These calculated values have been blurred a little, so none is exact

## 4H-SiC (P63mc), Al on Si's site next to a vacancy of Si
approximate HSE06 hybrid DFT results
remark: Al_Si–v_Si(-4) may not be converged; Al_Si–v_Si can rearrange into a lower defect; v_Si can rearrange into a lower defect
binding energy (positive if they attract) (Al_Si(-1) + v_Si(-3) → Al_Si–v_Si(-4)): -1.35 eV

## hexagonal La2O3 (#164), zirconium atom occupying a lanthanum lattice site paired with a nitrogen atom occupying an oxygen lattice site
approximate HSE06 hybrid DFT results
transition level below conduction band (+3/0): 3.4 eV

## sapphire (Al2O3), zinc atom occupying an aluminum lattice site paired with a carbon atom occupying an aluminum lattice site
approximate HSE06 hybrid DFT results
binding energy (positive if they attract) (C_Al(+2) + Zn_Al(+1) → C_Al–Zn_Al(+3)): 0.67 eV

## diamond cubic Si (#227), interstitial cobalt paired with a substitutional gallium atom
approximate HSE06 hybrid DFT results
binding energy (positive if they attract) (between neutral defects): 1.43 eV

## cubic Sc2O3 (Ia-3), N on O's site next to a vacancy of O
approximate HSE06 hybrid DFT results
remark: at or just beyond a band edge in HSE06
transition level below conduction band (-1/-2): 0.43 eV

## orthorhombic HfO2 (#29), titanium atom occupying a hafnium lattice site paired with an aluminum atom occupying a hafnium lattice site
approximate HSE06 hybrid DFT results
remark: the host may rearrange around Al_Hf–Ti_Hf(+1)
binding energy (positive if they attract) (Al_Hf(0) + Ti_Hf(+1) → Al_Hf–Ti_Hf(+1)): 0.61 eV

## beta-Ga2O3 (C2/m), Be on Ga's site next to Li on Ga's site
approximate HSE06 hybrid DFT results
binding energy (positive if they attract) (Be_Ga(0) + Li_Ga(0) → Be_Ga–Li_Ga(0)): 0.71 eV

## wurtzite GaN (P63mc), C on N's site next to F on N's site
approximate HSE06 hybrid DFT results
binding energy (positive if they attract) (C_N(0) + F_N(+2) → C_N–F_N(+2)): -0.23 eV

## diamond-cubic Ge (#227), substitutional silicon atom paired with a substitutional sulfur atom
approximate HSE06 hybrid DFT results
remark: at or just beyond a band edge in HSE06
transition level above valence band (0/-1): 0.46 eV

## low quartz (SiO2), carbon atom occupying an oxygen lattice site paired with an aluminum atom occupying a silicon lattice site
approximate HSE06 hybrid DFT results
remark: Al_Si–C_O(+3) may not be converged
transition level above valence band (+3/+1): 1.6 eV

## h-BN (P63/mmc), N on B's site next to N on B's site
approximate HSE06 hybrid DFT results
remark: the host may rearrange around N_B–N_B(-1); the host may rearrange around N_B(-1)
binding energy (positive if they attract) (N_B(-1) + N_B(0) → N_B–N_B(-1)): 0.58 eV

## wurtzite AlN (#186), titanium atom occupying an aluminum lattice site paired with a hafnium atom occupying an aluminum lattice site
approximate HSE06 hybrid DFT results
remark: at or just beyond a band edge in HSE06
transition level above valence band (-1/-2): 5.89 eV

## HfZrO4 (Pc), La on Zr's site next to N on O's site, an ordered alloy
approximate HSE06 hybrid DFT results
binding energy (positive if they attract) (La_Zr(-1) + N_O(+3) → La_Zr–N_O(+2)): 0.92 eV

## rhombohedral perovskite LaAlO3, interstitial hydrogen paired with interstitial hydrogen
approximate HSE06 hybrid DFT results
binding energy (positive if they attract) (between neutral defects): 3.65 eV

## fcc Rh, rhodium-vacancy-assisted migration of rhodium-site platinum
approximate r2SCAN meta-GGA results
migration barrier (in all three dimensions): 1.61 eV

## CuAu-I ordered In0.5Ga0.5As (#115), tellurium atom occupying an arsenic lattice site paired with a silicon atom occupying an indium lattice site, an ordered alloy
approximate HSE06 hybrid DFT results
binding energy (positive if they attract) (Si_In(+1) + Te_As(+1) → Si_In–Te_As(+2)): -0.66 eV